crystal, symmetry, method, result
tetragonal MnFe₂GaN₄, I4̄2m, ML-r2SCAN, Drude plasma frequency 1.79 eV
hexagonal SnAlS₂, P6₃/mmc, "ML-r2SCAN, from the Fermi surface", average plasma frequency ωp 4.77 eV
Hf4In5Co4Ni7Ag2, P4mm, ML-r2SCAN, Drude plasma frequency 3.13 eV
orthorhombic Zr₆RuP₅, Cmmm, ML-r2SCAN, Drude plasma frequency 2.98 eV